Surrogate-model predictions

At the ML-HSE06 level, a complex of W replacing a Hf atom and a Cu interstitial in monoclinic HfO2 shows a binding energy, neutral complex from neutral partners of 0.96 eV.
According to ML-predicted HSE06, the Ni_i-Ni_i complex in 4H-SiC has a charge-conserving binding energy for Ni_i(0) + Ni_i(+1) → Ni_i–Ni_i(+1) of 0.56 eV.
At the ML-HSE06 level, La on Al's site next to Li on Al's site in theta-Al2O3 [C2/m] shows a complex binding energy, La_Al(0) + Li_Al(-1) → La_Al–Li_Al(-1) of 0.7 eV.